A fitted model's guesses for materials that may not exist

We ran ML-r²SCAN on C1 Ge1 Ti1 V1 [#186] and found that its visible transmittance T_vis at a film thickness of 10 nm is 25.8 %.
When Ba2 Cu1 In3 [#8] is calculated with ML-r²SCAN, the elastic constant C33 is 54 GPa.
We ran ML-r²SCAN+U on Ba1 La2 O9 Ti3 [#63] and found that its percentage of solar radiation absorbed by an opaque slab is 75.1 %.
We ran ML-r²SCAN on Cu1 La1 Zn1 [#115] and found that its imaginary part of the dielectric constant due to interband transitions at 1 eV is 48.0.
When Cu10 Ge2 In3 Ir2 Ni2 Zn1 [#216] is calculated with ML-r²SCAN, the DOS at the Fermi level is 0.368 per eV per atom.
We ran ML-r²SCAN+U+rVV10 shifted to the HSE06 gap on FeICl [Cmc21] and found that its direct absorption onset at α = 10 μm⁻¹ is 3.73 eV.
When Au1 In7 Zr2 [#99] is calculated with ML-r²SCAN, the percentage of solar radiation absorbed by an opaque slab is 36.9 %.
When In2 Se5 [#12] is calculated with ML-HSE06+D3, the estimated minimum direct band gap is 1.84 eV.
We ran ML-r²SCAN+rVV10 on RhIBr2 [Pmm2] (at 300 K) and found that its median τ of heat-carrying phonons is 15.5 ps.
We ran ML-r²SCAN on a neutral Se vacancy in AuSc5Se4 [I4/m] and found that its change in total supercell magnetisation on introducing a vacancy is 0.004 Bohr magnetons.
We ran ML-r²SCAN on Ni2 Se3 Sn1 [#164] and found that its Young's modulus (Y) is 77 GPa.
When B1 In6 Pd1 [#123] is calculated with ML-r²SCAN, the cohesive energy of the solid is 3.04 eV/atom.